According to ML-r2SCAN, Cr$_3$Sn$_7$ (space group Im-3m) has an α$_V$/3 at 300 K of 19 ×10⁻⁶ K⁻¹.

According to ML-r2SCAN, quasi-harmonic to first order, Ta$_4$Ni$_3$PtSi$_{16}$ (space group P4/mmm) has a mean linear thermal expansion coefficient at 300 K from r2SCAN of 8 ×10⁻⁶ K⁻¹.